Estimates from a network trained on simulations for known or invented materials:

Crystal & Space group & Method & Bulk modulus [GPa] \\
\hline
Rh2InSi & Cmcm & ML-r2SCAN & 169 \\